Crystal	Functional	Remark	E_c − E_F at the interface [eV]
GaS(0001) contacted by Ru5Si3(010)	ML-r2SCAN+rVV10 with HSE06 band edges	this method failed a lab check	0.50